ML-HSE06 hybrid DFT gives CsPuH2Cl8 in P-1 an estimated band gap of 2.40 eV. ML-HSE06 hybrid DFT gives C6H8CdI2N4 in C2/c an estimated band gap of 4.38 eV.